Estimates, from a fitted model

Columns: ML-estimated lattice component of the thermal conductivity [W/(m K)]; ML-estimated bulk modulus [gigapascals]
Ba(BeSb)2 is 4.7 50.1
Rb4BeAs2 is 0.69 16.3
SiFeTe3 (R-3, no. 148) is 1.9 33.6
PtS0.85Se0.15 is 27 133
Mn2HgGeTe4 is 0.64 36.2
Gd4GaAsS9 is 1.2 66
Dy4FeAsSe9 is 1.1 60
Pt0.99Ir0.01Al2 is 17 143
Cs0.9K0.1MnSb (P4/nmm) is 1.5 20.8
Er5N12Ni16P3 is 6.1 198
Sb3Ru is 3.8 103
CrSnTe3 is 1.5 33.2
AgYSe2 is 0.9 54
Cu0.5Ag0.5InTe2 is 2.0 38.1
KEuO2 is 3.5 81
Ag0.0098Cu0.0002Bi2TeS2 is 0.78 39.3